A fitted model's guesses for possibly hypothetical materials (not first-principles results).

When NaTlB2Cl8 [R-3] is calculated with ML-r2SCAN+rVV10, the electron effective mass is 1.70 m0.

We ran ML-r2SCAN+rVV10 on monoclinic Ge$_9$H$_7$AgAlF$_4$N$_7$ [P2$_1$/m] and found that its electron effective mass is 0.91 m0.

We ran ML-HSE06 with spin-orbit coupling where it matters, over all directions on orthorhombic Ca$_4$Sb$_2$Se [Pbam] and found that its electron effective mass is 0.43 m0.

We ran ML-r2SCAN on monoclinic BaCaTiO$_4$ [P2$_1$/m] and found that its electron effective mass is 0.83 m0.

When BaCuO2Br [Cmcm] is calculated with ML-r2SCAN, the electron effective mass is 2.11 m0.

When monoclinic Rb$_2$P$_2$PaSe$_6$ [C2/m] is calculated with ML-r2SCAN+rVV10, the electron effective mass is 4.1 m0.

When trigonal BaZnSi$_2$N$_4$ [P-3] is calculated with ML-r2SCAN, the electron effective mass is 0.58 m0.

We ran ML-r2SCAN on monoclinic CsH$_2$PO$_2$ [C2/c] and found that its electron effective mass is 1.11 m0.

We ran ML-r2SCAN+rVV10 on triclinic Bi$_2$Cr$_5$O$_{18}$ [P1] and found that its electron effective mass is 6.8 m0.

We ran ML-r2SCAN on Li3La3Si2C4O18 [P1] and found that its electron effective mass is 30 m0.

When orthorhombic Ag$_5$SbSe$_4$ [Cmc2$_1$] is calculated with ML-r2SCAN, the electron effective mass is 0.187 m0.

We ran ML-r2SCAN+U on cubic Cd$_2$CoO$_4$ [Fd-3m] and found that its electron effective mass is 4.9 m0.

We ran ML-r2SCAN+rVV10 on SrLi8Si2Sn2S13 [P-1] and found that its electron effective mass is 1.21 m0.

When K2Mg3SiP4 [Ibam] is calculated with ML-r2SCAN, the electron effective mass is 0.63 m0.

We ran ML-r2SCAN on Cu2W2O7 [P-1] and found that its electron effective mass is 2.61 m0.

When rhombohedral Li$_2$Fe$_3$Cl$_8$ [R-3] is calculated with ML-r2SCAN+U, the electron effective mass is 14.7 m0.